The numbers that follow are not calculations or measurements: all are machine-learned estimates of what the specified method would give. Some random noise has been added.

For a system consisting of the P_N-B_i associate in hexagonal boron nitride, the ML-estimated HSE06 binding energy (positive if they attract) (between neutral defects) is about 1.31 eV.
Based on ML-estimated HSE06, the binding energy Eb (neutral pair from neutral constituents, > 0 is attractive) for a vacancy of O next to Br on O's site in bixbyite In2O3 (Ia-3) is estimated at 0.63 eV.
Turning to a vacancy of Ga next to Au on Ga's site in zinc-blende GaAs (F-43m), the ML-estimated HSE06 E_bind for neutral defects (energy cost of separating the pair) amounts to 0.37 eV.
Question: For an interstitial Cr atom complexed with a vacancy on the O sublattice in bixbyite In₂O₃ (No. 206), what is the binding energy (neutral pair from neutral constituents, positive if bound) in ML-estimated HSE06? Answer: 0.8 eV.
The ML-estimated HSE06 functional places the binding energy for neutral pair from neutral constituents (> 0 is attractive) for a vacancy of Sc next to N on O's site in cubic Sc2O3 (Ia-3) at 1.1 eV.
The value we adopt for the ML-estimated HSE06 binding energy (neutral pair from neutral constituents, > 0 is attractive) of a Cl–Li defect pair (Cl_O–Li_Al) in rhombohedral AlLaO₃ (R-3c) is about 5.3 eV.
The ML-estimated HSE06 prediction for the association energy for neutral defects (> 0 is attractive) of a Bi–O defect pair (Bi$_\text{Te}$–O$_\text{Te}$) in cadmium telluride (CdTe) is 0.01 eV.
Method: ML-estimated HSE06; property: association energy (neutral pair from neutral constituents, energy released on pairing); structure: Mn substituting for W adjacent to a Fe interstitial defect in 2H-WS₂; value: 1.7 eV.
For the Ag-vacancy pair (Ag_i–V_Ca) in cubic CaF2 (calcium fluoride) (Fm-3m, No. 225), ML-estimated HSE06 gives the association energy (neutral pair from neutral constituents, isolated defects minus complex) as 8.66 eV.
Question: For C on O's site next to H on O's site in β-Ga2O3 (C2/m), what is the binding energy E_b (neutral pair from neutral constituents, positive = bound) in ML-estimated HSE06? Answer: about -0.28 eV.
Method: ML-estimated HSE06; property: pairing energy (energy cost of separating the pair) for neutral pair from neutral constituents; structure: a substitutional Ru impurity at the W site neighboring a Co interstitial defect in 2H-WSe2 (P63/mmc); value: about 1.2 eV.
If you need the pairing energy (neutral pair from neutral constituents, > 0 is attractive) for N on O's site next to interstitial Al in monoclinic HfO2 (P21/c), ML-estimated HSE06 gives 4.17 eV.
With the ML-estimated HSE06 functional, the binding energy (positive if they attract) (between neutral defects) for the indium-bismuth pair (InGa–BiP) in GaP (gallium phosphide) works out to about 0.2 eV.
